Values estimated by a neural network

ML-r2SCAN+rVV10 gives monolayer BiOCl on an Au(100) electrode a work of adhesion W$_{adh}$ for rigid separation of 0.40 J m-2.
ML-r2SCAN predicts that tetragonal V$_2$Fe$_2$Ag$_3$B$_5$Pt$_9$ (#99) has a r2SCAN plasma frequency of 3.63 eV.
ML-HSE06 + SOC predicts that the Ga$_{0.5}$In$_{0.5}$As/Al$_{0.625}$In$_{0.375}$P interface, strained to InP (001) (remark: this method failed a lab check) has a conduction band offset of In$_{0.375}$Al$_{0.625}$P with respect to In$_{0.5}$Ga$_{0.5}$As of 0.53 eV.
ML-r2SCAN with HSE06 band edges predicts that magnesium at the sulfur position in hexagonal ordered Ta$_{0.5}$Nb$_{1.5}$S$_3$ (#182) (in the growth regime where the defect forms most readily) (remark: further charges may be stable) has a defect formation energy with E$_F$ halfway between the VBM and CBM of 2.98 eV.
ML-r2SCAN with HSE06's shift predicts that amorphous Ge$_{0.56}$S$_{0.26}$Sb$_{0.12}$Te$_{0.06}$ (remark: a learned potential made the glass; this method failed a lab check) has an estimated Tauc-plot optical bandgap of 0.43 eV.
ML-r2SCAN predicts that SrTa16Al12 (C2/m) has an estimated band-gap energy of 0.00 eV.
ML-r2SCAN gives the (01$\bar{1}$1) surface of trigonal thallium molybdenum oxide TlMo$_6$O$_{17}$ (#164) a γ$_{surf}$ of 0.49 J m-2.
ML-HSE06 predicts that amorphous Si$_{0.34}$Ti$_{0.31}$Ta$_{0.3}$La$_{0.05}$O$_x$ (remark: a learned potential made the glass) has an estimated band gap including tail states of 4.53 eV.
ML-r2SCAN+rVV10 with HSE06 band edges gives Tl(0001) in contact with Mg-terminated KMgF$_3$(001) an n-type SBH of 4.08 eV.
ML-r2SCAN gives a neutral arsenic monovacancy in tetragonal strontium nickel arsenide SrNi$_2$As$_2$ (#139) (As-rich regime) a defect formation enthalpy ΔH$_f$ of 2.20 eV.
ML-r2SCAN+rVV10 predicts that the (2 0 1) surface of monoclinic cobalt palladium antimonide CoPdSb$_6$ (#12) has a work function φ of 4.67 eV.
ML-r2SCAN on a learned potential's paths predicts that vacancy-mediated selenium self-diffusion in monoclinic Ti$_4$W$_2$Se$_3$C$_3$ (#15) (path: the easiest) has a migration barrier of 2.48 eV.
ML-r2SCAN, without spin-orbit coupling, averaged at 300 K, over all directions gives orthorhombic calcium copper tin selenide CaCu$_2$SnSe$_4$ (#40) a mean hole effective mass m$_h$* of 1.05 m0.
ML-r2SCAN predicts that tetragonal Ga-W-Ir compound GaWIr$_6$ (#123) has a plasma frequency ω$_p$ of 4.71 eV.
ML-HSE06 predicts that monoclinic InGaH$_6$O$_6$ (#15) has a ΔH$_f$ of -1.31 eV atom⁻¹.
an ML model of a dielectric-dependent hybrid + SOC predicts that the β-Y$_{0.5}$Al$_{1.5}$O$_3$/β-Ga$_{1.5}$Al$_{0.5}$O$_3$ interface, strained to β-Ga$_2$O$_3$ (001) (remark: this method failed a lab check) has a valence band offset of β-Al$_{1.5}$Y$_{0.5}$O$_3$ with respect to β-Al$_{0.5}$Ga$_{1.5}$O$_3$ of -0.31 eV.
ML-r2SCAN predicts that tetragonal La-Ir-Ga compound LaIr$_4$Ga$_2$ (#136) has a ΔH$_f$ of -0.60 eV atom⁻¹.
ML-r2SCAN+rVV10 predicts that TlInSe$_2$(211) on top of BaTe(100) (remark: this method failed a lab check) has a work of interfacial separation of 0.47 J m-2.
ML-r2SCAN+rVV10 predicts that monolayer PdSe$_2$ on a Rh(111) electrode has a work of adhesion W$_{adh}$ for rigid separation of 2.66 J m-2.
ML-r2SCAN gives orthorhombic VB$_{12}$C$_2$ (#74) a plasma frequency ω$_p$ of 1.95 eV.
ML-r2SCAN+rVV10 predicts that amorphous Si57Zr43 oxynitride with 36% N (remark: a learned potential made the glass) has a dens. of 3.97 g/cm³.
an ML model of the study of a defect (r2SCAN+rVV10, against HSE06's band edges) predicts that interstitial hydrogen in rhombohedral AlSbSi$_2$As$_8$Te$_6$ (#146) (remark: further charges may be stable) has a ΔH$_f$ of the defect at E$_F$ = E$_{VBM}$ + E$_g$/2 in its most favorable growth limit of 1.31 eV.
ML-r2SCAN predicts that SiO$_2$/HfO$_2$ (amorphous, oxide dipole layer with Eu/V = 50/50, Eu + V dose: 3.6×10¹⁴ atoms/cm²) (remark: a learned potential made the glass; this method failed a lab check; the HfO2 is largely crystalline) has a gate threshold voltage shift of -0.274 V.
ML-HSE06 + SOC gives the Ga$_{0.875}$In$_{0.125}$As/Al$_{0.1875}$Ga$_{0.8125}$As$_{0.75}$Sb$_{0.25}$ interface, strained to InP (001) (remark: this method failed a lab check) a valence band offset of In$_{0.125}$Ga$_{0.875}$As with respect to Al$_{0.1875}$Ga$_{0.8125}$As$_{0.75}$Sb$_{0.25}$ of -0.07 eV.